| formula | space group | system | functional | remark | result |
|---|---|---|---|---|---|
| SnIrTa | Cm, #8 | - | ML-r2SCAN meta-GGA | - | shear modulus 83 GPa |
| Ni$_2$LaSrO$_6$ (110) | Fm-3m, #225 | - | ML-r2SCAN meta-GGA | - | surface formation energy 1.28 J m⁻² |
| CaCo2P2 | I4/mmm | Co migration by the interstitial mechanism, path: the easiest | ML-r2SCAN on a learned potential's paths | - | migration barrier 0.83 eV |
| PtPd$_4$Bi$_{12}$Sr$_4$Ba (100) | Im-3, #204 | - | ML-r2SCAN+rVV10 | - | E$_{vac}$ − E$_F$ 3.79 eV |
| In0.8125Ga0.1875As0.375P0.625/In0.6875Ga0.3125As0.3125P0.6875 on In0.375Ga0.625As(110) | - | - | ML-HSE06 + spin-orbit coupling | this method failed a lab check | band offset CBM(In$_{0.6875}$Ga$_{0.3125}$As$_{0.3125}$P$_{0.6875}$) − CBM(In$_{0.8125}$Ga$_{0.1875}$As$_{0.375}$P$_{0.625}$) 0.03 eV |
| monolayer GeSe on Ti2CCl2 | - | - | ML-r2SCAN+rVV10 | - | energy per unit area to separate the interface into unrelaxed slabs 0.27 J m⁻² |
| Ce2Sm3Mg4In6Ge5 | Pm | - | ML-r2SCAN meta-GGA | without LO-TO splitting | highest Γ-point phonon frequency 260 1/cm |
| Mg$_4$Ba$_2$Ge$_3$Si | P-4m2, #115 | - | ML-r2SCAN meta-GGA | - | estimated band gap 0.00 eV |
| monolayer Bi2Se3 on Td-MoTe2 | - | - | ML-r2SCAN+rVV10 | - | energy per unit area to separate the interface into unrelaxed slabs 0.26 J m⁻² |
| SnMg$_2$Fr$_2$B$_4$O$_{10}$ | C2/m, #12 | - | ML-r2SCAN meta-GGA | - | electron effective mass 1.27 m_0 |
| Hg$_{0.625}$Zn$_{0.375}$S$_{0.8125}$Te$_{0.1875}$/Zn$_{0.8125}$Cd$_{0.1875}$Se (substrate: Zn$_{0.75}$Cd$_{0.25}$Se(001)) | - | - | ML-HSE06 + spin-orbit coupling | this method failed a lab check | band offset CBM(Zn$_{0.8125}$Cd$_{0.1875}$Se) − CBM(Hg$_{0.625}$Zn$_{0.375}$S$_{0.8125}$Te$_{0.1875}$) 0.98 eV |
| ScMnMgS$_4$ | C2/c, #15 | - | ML-HSE06 hybrid DFT | - | estimated band gap 1.04 eV |